Q: What does ML-r2SCAN meta-GGA give for the neutral V_Na defect in Na4TlRh3O8 (space group R-3m) (Na-rich chemical potentials)?
A: The formation energy E_f is 2.45 eV.

Q: What does ML-r2SCAN meta-GGA give for the neutral V_S defect in BaErKS3 (space group Cmcm) (S-rich chemical potentials)?
A: The formation energy E_f is 4.91 eV.

Q: What does ML-r²SCAN+rVV10 give for the neutral V_S defect in Lu4Mg2Cd3Hg3As4S8 (space group P-1) (S-rich chemical potentials)?
A: The formation energy E_f is 3.28 eV.

Task: estimate the ML-r2SCAN meta-GGA result for a neutral Al vacancy in Nb6AlSn (space group Amm2) (Al-rich).
Answer: formation energy E_f 3.32 eV

Task: estimate the ML-r²SCAN+rVV10 result for the neutral V_Li defect in Li8LaPu6ScSe16 (space group Cc) (Li-rich chemical potentials).
Answer: formation energy E_f 1.76 eV

Task: estimate the ML-r2SCAN meta-GGA result for the neutral V_Al defect in PtAlAu (space group F-43m) (Al-rich chemical potentials).
Answer: formation energy E_f 2.07 eV

Q: What does ML-r2SCAN meta-GGA give for the neutral V_Te defect in Ru2Mo3Te10 (space group P42/mnm) (Te-rich chemical potentials)?
A: The formation energy E_f is 2.49 eV.

Q: What does ML-r2SCAN meta-GGA give for a neutral Nb vacancy in KNbO3 (space group R-3) (Nb-rich)?
A: The formation energy E_f is 14.24 eV.